Surrogate-model predictions

{"formula": "Ni(111) coating on HfN(110) (rock salt type)", "xc": "ML-r2SCAN+rVV10", "remark": "this method has passed no lab check, and failed one on pairs that react", "interface separation energy [J m⁻²]": 3.89}